ML-r²SCAN+rVV10 gives monoclinic NbAs2 (10-1) on orthorhombic NiSi (001) (remark: this method failed a lab check) a W_sep of 1.82 J/m2.